Estimates for ideal, clean interfaces

{"compound": "CaMg2N2(0001) with a Ni3Se2(10-11) overlayer", "method": "ML-predicted r²SCAN+rVV10", "remark": "this method failed a lab check: work of separation", "W_sep [J m⁻²]": 1.03}
{"compound": "ZrMo2O8(001) with an AlInP2(100) [zincblende (110)] overlayer", "method": "ML-predicted r²SCAN+rVV10", "W_sep [J m⁻²]": 0.76}
{"compound": "NiF2(100) with an YPO4(110) overlayer", "method": "ML-predicted r²SCAN+rVV10", "W_sep [J m⁻²]": 1.84}
{"compound": "VH2(111) with an YNi2(100) overlayer", "method": "ML-predicted r²SCAN+rVV10", "W_sep [J m⁻²]": 2.8}
{"compound": "Ama2 Sr2GeSe4(100) on F-43m ScNiSb(110)", "method": "ML-predicted r²SCAN+rVV10", "W_sep [J m⁻²]": 1.36}
{"compound": "LaGaO3(100) with an Ag(110) overlayer", "method": "ML-predicted r²SCAN+rVV10", "remark": "this method failed a lab check: work of separation", "W_sep [J m⁻²]": 0.87}
{"compound": "LaNi2(100) with a SrTl(110) overlayer", "method": "ML-predicted r²SCAN+rVV10", "W_sep [J m⁻²]": 1.72}
{"compound": "Rb2Se3(110) with a Pd7Se4(010) overlayer", "method": "ML-predicted r²SCAN+rVV10", "remark": "this method failed a lab check: work of separation", "W_sep [J m⁻²]": 0.78}
{"compound": "P63/mmc Ti2GaN(0001) on Fm-3m Yb(110)", "method": "ML-predicted r²SCAN+rVV10", "W_sep [J m⁻²]": 2.06}
{"compound": "PdTe(10-10) with a Zn(0001) overlayer", "method": "ML-predicted r²SCAN+rVV10", "W_sep [J m⁻²]": 0.89}
{"compound": "P6322 Ni3N(0001) on Fm-3m CdO(100)", "method": "ML-predicted r²SCAN+rVV10", "remark": "this method failed a lab check: work of separation", "W_sep [J m⁻²]": 2.05}
{"compound": "ZrRu(100) with a FeNi(101) overlayer", "method": "ML-predicted r²SCAN+rVV10", "W_sep [J m⁻²]": 4.13}
{"compound": "Ni2B(110) with a Mo2B(101) overlayer", "method": "ML-predicted r²SCAN+rVV10", "W_sep [J m⁻²]": 5.08}
{"compound": "ZrMo2(111) with a Ti6Ge5(110) overlayer", "method": "ML-predicted r²SCAN+rVV10", "W_sep [J m⁻²]": 4.44}
{"compound": "P63/mmc Mg(10-10) on I-42m Cu2CdSnTe4(101)", "method": "ML-predicted r²SCAN+rVV10", "remark": "this method failed a lab check: work of separation", "W_sep [J m⁻²]": 1.17}
{"compound": "InN(10-10) with a Ni3Ge(100) overlayer", "method": "ML-predicted r²SCAN+rVV10", "remark": "this method failed a lab check: work of separation", "W_sep [J m⁻²]": 3.03}